Formula & Symmetry & Theory & CIE 1976 lightness \\
\hline
BaMg9Al2 & #107 & ML-r²SCAN & 90.7 \\
Er2Fe12Si7 & #174 & ML-r²SCAN & 77.4 \\
Sr9Ga7Ni8Pt3Rh12 & #12 & ML-r²SCAN & 79.4 \\
Hf3As2 & #194 & ML-r²SCAN & 77.7 \\